Machine-learning estimates, not calculations

## baddeleyite-type HfO2, substitutional Be on the Hf site complexed with substitutional Mn on the Hf site
surrogate HSE06 results
remark: shallow levels aren't counted
trap depth E_c − E_t (−2/−1): 3.76 eV